monoclinic Hf₂TiZn₂B₉W in C2 by ML-DFT (r2SCAN) → formation energy -0.62 eV/atom
hexagonal PdCoTi in P6̄m2 by ML-DFT (r2SCAN) → plasma frequency 3.04 eV
tetragonal La₈Sc₉Co₃Ni₆Os₂ in P4₂/nnm by ML-DFT (r2SCAN) → bulk modulus 67 GPa
amorphous SiO2/HfO2 with an oxide layer of 75% Tl and 25% Lu by ML-DFT (r2SCAN) (remark: a learned potential made the glass; this method failed a lab check; the HfO2 is largely crystalline) → threshold shift -0.972 V
ZrVSi–3C-SiC(110) interface by ML-r2SCAN with HSE06 band edges (remark: this method failed a lab check) → electron barrier 0.52 eV
monoclinic Mg₁₁Zr₁₄P₂Ir₃ in Cm by ML-DFT (r2SCAN) → bulk modulus 84 GPa
WIr–AlGaSb₂(110) interface by ML-r2SCAN with HSE06 band edges (remark: this method failed a lab check) → electron barrier 0.40 eV
amorphous B29Ga25Ag24P22 oxide by ML-r2SCAN+rVV10 (remark: a learned potential made the glass) → density 3.95 g/cm³
junction between InAs and In₀.₇₅Al₀.₂₅As₀.₈₇₅Sb₀.₁₂₅, (001) orientation, at the in-plane lattice constant of AlAs₀.₅Sb₀.₅ by ML-HSE06+SOC (remark: this method failed a lab check) → hole barrier from the first layer into the second 0.00 eV
trigonal KBaSnNb₃O₉ in P3m1 by ML-DFT (r2SCAN) → bulk modulus 173 GPa
tetragonal Ce₄In₂O in I4₁/amd by ML-hybrid DFT (HSE06) → predicted band gap 0.00 eV
triclinic Ge₂Pt₃Se₁₀ in P1 by ML-G0W0 with spin-orbit coupling → predicted band gap 1.18 eV